Within ML-r2SCAN+U, a neutral O vacancy in LiMg2CeO4 (C2/m) (O-rich) is found to have a formation energy of 6.79 eV.